ML-estimated energy gap [Ca0.8Cd0.2S (space group Fm-3m)] = 3.75 eV
Short answer: ML-estimated fundamental gap of RbEuSnSe0.4S3.6 is 1.4 electron-volts.
Students should remember that Co0.9Rh0.1P3 has an ML-estimated band gap energy of 0.14 eV.
In what follows, the ML-estimated band-gap energy of K0.7Li0.3GeAuS3 is taken as 2.16 electron-volts.
Importantly, the ML-estimated band gap of ScTlS1.95O0.05 (space group P63/mmc) is 1.32 electron-volts.
If I recall correctly, Cu3PSeTe3 has an ML-estimated band gap of 0.52 eV.
The standard ML-estimated band gap of Ga0.1Al0.9BiSCl4 is 2.45 electron-volts.
The ML-estimated band gap energy of SbI is on the order of 0.70 eV.
Datasheet — Na1.2Rb4.8ZnSe4
ML-estimated band gap ........ 2.16 eV
Importantly, the ML-estimated fundamental gap of NdAlS3 is 2.2 eV.
Co0.04Fe1.96Mo3O8 (room temperature) — ML-estimated forbidden gap: 0.80 eV
At room temperature, SiAg2HgSe4 has an ML-estimated fundamental gap of 1.60 electron-volts.
Note that the room-temperature ML-estimated E_g of In0.84Sb1.16Te0.15 is 1.27 electron-volts.
Answer: the room-temperature ML-estimated fundamental band gap of BaAg2SiSe4 is 1.53 eV.
Sn0.97In0.03Te's room-temperature ML-estimated band gap is 0.20 eV.
Furthermore, Te0.94Ti0.06O2 exhibits an ML-estimated band gap energy of 4.7 eV.